Machine-learning estimates for known or invented materials:

## NbV5(PO4)6 (P1, #1)
ML-r2SCAN+U results
B0: 142 GPa

## CsKBa2Zr2Nb2O12 (P-4m2)
ML-r2SCAN results
B0: 163 GPa

## Zr18TaV2Bi6Sb4 (P4/nmm)
ML-r2SCAN results
B0: 105 GPa

## ZrNiP2 (zirconium nickel phosphide) (P4/nmm, #129)
ML-r2SCAN results
B0: 158 GPa

## Ta2NbRh3O12 (tantalum niobium rhodium oxide) (Cmc21, #36)
ML-r2SCAN results
B0: 236 GPa

## intermetallic Ta3W13 (Pm-3m, #221)
ML-r2SCAN results
B0: 298 GPa

## MgBeGa4Se8 (magnesium beryllium gallium selenide) (P1, #1)
ML-r2SCAN+rVV10 results
B0: 45 GPa

## KPd2Se2 (I4/mmm)
ML-r2SCAN results
B0: 42 GPa

## Th6IrTe4 (thorium iridium telluride) (Cmcm, #63)
ML-r2SCAN results
B0: 78 GPa

## SrPdP (P213)
ML-r2SCAN results
B0: 80 GPa

## YTiHBrF3 (P2/m, #10)
ML-r2SCAN results
B0: 28 GPa

## Sr2Cu2Ag2TeSe3 (C2/m, #12)
ML-r2SCAN+rVV10 results
B0: 55 GPa

## Ba(OH)2·H2O (Pmc21)
ML-r2SCAN+rVV10 results
B0: 43 GPa

## Mo2Mn3Si (molybdenum manganese silicide) (P2/m, #10)
ML-r2SCAN results
B0: 165 GPa

## La3Cu4Al2 (C2/m)
ML-r2SCAN results
B0: 66 GPa

## Co13Pt3 (Pmm2)
ML-r2SCAN results
B0: 221 GPa

## MgInN (magnesium indium nitride) (I-4m2, #119)
ML-r2SCAN results
B0: 80 GPa

## Ca3Ni2 (C2/m)
ML-r2SCAN results
B0: 33 GPa

## intermetallic Fe2Ni15Pt15W6 (I4/mmm, #139)
ML-r2SCAN results
B0: 259 GPa

## Sr2BiTaO6 (strontium bismuth tantalum oxide) (R3, #146)
ML-r2SCAN results
B0: 106 GPa

## intermetallic Ru16Co13 (Pmn21, #31)
ML-r2SCAN results
B0: 260 GPa

## Ca5Cd5Ga3Ge2 (calcium cadmium gallium germanide) (Pm, #6)
ML-r2SCAN+rVV10 results
B0: 53 GPa

## intermetallic MnRh4PtIn2 (P4/mmm, #123)
ML-r2SCAN results
B0: 193 GPa

## K3Ga3Co3Te8S (C2/c, #15)
ML-r2SCAN+rVV10 results
B0: 26 GPa

## intermetallic TiVW4 (C2/m, #12)
ML-r2SCAN results
B0: 259 GPa

## intermetallic ZnIrSn (F-43m, #216)
ML-r2SCAN results
B0: 138 GPa

## Sc11VTi12O48 (scandium vanadium titanium oxide) (P2/m, #10)
ML-r2SCAN+U results
B0: 197 GPa

## Ba3PtZrS6 (barium platinum zirconium sulfide) (Cc, #9)
ML-r2SCAN results
B0: 47 GPa

## Li7MgCu4Ge4 (lithium magnesium copper germanide) (P-43m, #215)
ML-r2SCAN results
B0: 71 GPa

## SrAl2Se2S2 (R-3m)
ML-r2SCAN+rVV10 results
B0: 33 GPa

## YRh6Si4 (yttrium rhodium silicide) (P-6m2, #187)
ML-r2SCAN results
B0: 221 GPa

## V3Te3AsAu12S20 (P31m)
ML-r2SCAN+rVV10 results
B0: 24 GPa